Rough figures, taken from calculations and perturbed at random.

Next is Nb (100)/ZnAs (100) (remark: this method failed a lab check: a barrier's change between two metals on one substrate), where approximate r²SCAN+rVV10 with HSE06 band edges puts the electron barrier at about 0.6 eV.
Using approximate r²SCAN+rVV10 with HSE06 band edges, we find that the electron barrier for monolayer GaSe on TiTe2 (remark: this method failed a lab check: a barrier's change between two contacts, against spectra) is 1.10 eV.
If you need the electron barrier for P-3m1 SiTe2(0001) on P42/mnm CoF2(100) (remark: this method failed a lab check: a barrier's change between two metals on one substrate), approximate r²SCAN+rVV10 with HSE06 band edges gives 1.79 eV.
The approximate r²SCAN+rVV10 with HSE06 band edges number for the electron barrier of TiSb2 (112)/CaSc2O4 (100) (remark: this method failed a lab check: a barrier's change between two metals on one substrate) is 2.12 eV.
If you need the electron barrier for the 3C-SiC (001)–CuS2 interface (remark: this method failed its lab check), approximate r²SCAN with HSE06 band edges gives -0.44 eV.
Property: electron barrier; system: NiAl(110) on Si3N4(10−10) (β-silicon nitride structure); approximate r²SCAN+rVV10 with HSE06 band edges value: about 3.28 eV.
Approximate r²SCAN with HSE06 band edges puts the electron barrier for Ni3Sb on BP(001) (remark: this method failed its lab check) at 1.29 eV.
